Neither calculated nor measured, every value below is a machine-learned model's estimate of what the named method would find. Some random noise has been added.

The ML-estimated HSE06 pair stabilization energy (energy saved by combining two neutral defects into a neutral complex) for a single Zn interstitial directly beside substitutional Re in silicon is about 3.1 eV.
The predicted neutral-pair binding energy (positive when the pair is more stable than its separate neutral parts) for Cr at a site normally held by Ge and the H_i defect on neighbouring sites in SiGe, ordered as zinc blende (the real alloy is random), using ML-estimated HSE06, is 2.2 eV.
Based on ML-estimated HSE06, the binding energy (drop in energy from two distant neutral defects to one neutral pair) for a defect pair in SiGe, ordered as zinc blende (the real alloy is random) with P occupying one Si site next to the O_i defect is estimated at 0.3 eV.
This section concerns the H interstitial added to a vacancy whose nearest neighbours include four Te in silicon, whose attachment energy (one extra neutral interstitial joining a neutral cluster, positive if bound) in ML-estimated HSE06 is 1.28 eV.
What does ML-estimated HSE06 give for the pairwise binding energy of Ge with a substitutional In atom sitting right next to the Ga_Ge substitutional defect (remark: all defects neutral)? -0.12 eV.
For reference, the ML-estimated HSE06 pairwise binding energy for interstitial Co and one Ni atom in an interstitial position in adjacent positions in the SiGe (F-43m) lattice (remark: all defects neutral) is 0.93 eV.
